Calculated results with some random noise added

Compound; Symmetry; System; Theory; Remark; Result
4H-SiC; -; complex of a vacancy on the silicon sublattice and vanadium incorporated on the silicon sublattice; approximate HSE06; "vanadium_Si–v_Si(+1) can rearrange into a lower defect; vanadium_Si–v_Si can rearrange into a lower defect; v_Si can rearrange into a lower defect"; binding energy (positive if they attract) (vanadium_Si(+1) + v_Si(0) → vanadium_Si–v_Si(+1)) -0.26 eV
α-Al2O3; R-3c; Hf on Al's site next to Mg on Al's site; approximate HSE06; -; binding energy (positive if they attract) (Hf_Al(-1) + Mg_Al(-1) → Hf_Al–Mg_Al(-2)) -0.1 eV
α-quartz SiO2; P3_221, #154; complex of copper in an interstitial position and boron incorporated on the silicon sublattice; approximate HSE06; -; transition level above valence band (+1/0) 2.91 eV
monoclinic Ga2O3; -; complex of iron incorporated on the gallium sublattice and carbon incorporated on the oxygen sublattice; approximate HSE06; -; transition level above valence band (+3/+1) 1.72 eV
monoclinic HfO2; -; complex of zirconium incorporated on the hafnium sublattice and tungsten incorporated on the hafnium sublattice; approximate HSE06; -; transition level above valence band (0/-1) 5.27 eV
zinc-blende GaAs; -; complex of arsenic on the gallium site and arsenic on the gallium site; approximate HSE06; -; binding energy (positive if they attract) (As_Ga(+1) + As_Ga(+2) → As_Ga–As_Ga(+3)) -0.26 eV
c-BN; -; complex of a vacancy on the boron sublattice and sulfur incorporated on the nitrogen sublattice; approximate HSE06; S_N–v_B(0) has rearranged away from the named sites; transition level above valence band (0/-1) 2.32 eV
Cu2O; Pn-3m; vacancy of Cu next to a vacancy of Cu; approximate HSE06; the host may rearrange around v_Cu(0); binding energy (positive if they attract) (between neutral defects) 0.17 eV
Cu; Fm-3m, #225; copper-vacancy-assisted migration of copper-site aluminum, fcc; approximate r2SCAN; -; migration barrier (in all three dimensions) 0.97 eV
TiO2; I4_1/amd, #141; interstitial copper diffusion, anatase, singly positive; approximate r2SCAN; -; migration barrier (in all three dimensions) 1 eV
diamond-cubic Ge; -; complex of substitutional antimony and substitutional arsenic; approximate HSE06; -; binding energy (positive if they attract) (As_Ge(+1) + Sb_Ge(+1) + 2 e⁻ → As_Ge–Sb_Ge(0)) 0.14 eV
sinoite (Si2N2O); -; complex of hydrogen in an interstitial position and oxygen on the nitrogen site; approximate HSE06; O_N–H_i(+2) is lower with its parts further apart; binding energy (positive if they attract) (O_N(+1) + H_i(+1) → O_N–H_i(+2)) -1.07 eV